Estimates from a network trained on simulations for materials that may not exist (not simulated directly)

Calculations on Fe₄Cu₄SiPd₅Au₄ (P4mm) with ML-DFT (r2SCAN) yield a plasma frequency of 4.9 eV.
Calculations on Ag2SbI6 (P42/mnm) with ML-r²SCAN+rVV10 yield a formation energy of -0.2 eV per atom.
With ML-DFT (r2SCAN), we obtain for Cr₃Fe₁₁CoNi₃ (P4/mmm) (remark: without LO-TO splitting) a highest zone-center phonon of 320 cm⁻¹.
With ML-r²SCAN+rVV10, we obtain for TaRuTe₄ (2L) (remark: this method failed a lab check) a work of separation of 0.36 J/m².
Calculations on non-crystalline germanium-tellurium-sulfur (12 at.% Ge, 26 at.% Te and 62 at.% S) with ML-r²SCAN+rVV10 (remark: a learned potential made the glass) yield a formation energy of 0.0 eV/atom.
Calculations on Hf₈Pd₃Cu (P4/mmm) with ML-DFT (r2SCAN) yield a shear modulus of 60 GPa.
Calculations on La₂Ru₃O₈S₂ (Pnnm) with ML-DFT (r2SCAN) yield a shear modulus of 62 GPa.
With ML-DFT (r2SCAN), we obtain for Al₅Cu₃Pd₂Br₂₀ (P-3) a static dielectric constant of 6.4.
Calculations on Na₂ThBr₆ (Pnnm) with ML-r²SCAN+rVV10 (remark: without LO-TO splitting) yield a highest zone-center phonon of 210 cm⁻¹.
Calculations on amorphous Ti58Ta42 oxynitride with 48% N with ML-r²SCAN with HSE06's shift (remark: a learned potential made the glass; this method failed a lab check) yield an estimated Tauc gap of 3.0 eV.
With ML-r²SCAN with HSE06 band edges, we obtain for a potassium-on-beryllium antisite in KBeAs (Pnma) (at the chemical potential limit most favorable to the defect) (remark: further charges may be stable) a formation energy with Fermi level in mid gap of 1.5 eV.
With ML-r²SCAN with hybrid band edges, we obtain for a film of LuO₀.₉₁N₀.₃₉ on Si (remark: a learned potential made the glass; this method failed a lab check) an electron barrier of 1.1 eV.